Surrogate-model predictions

tungstenite (WS2) [P63/mmc], nearest-neighbor pair of Cu on the W site and a C_W substitution
functional: surrogate HSE06
complex binding energy, C_W(-1) + Cu_W(-2) → C_W–Cu_W(-3): -0.02 eV

InGaZnO4 [P2/m], Al-on-Ga substitution as a nearest neighbour of substitutional Be on the In site, an ordered alloy
functional: ML-HSE06
energy lowering upon pairing, Al_Ga(0) + Be_In(0) → Al_Ga–Be_In(0): 0.03 eV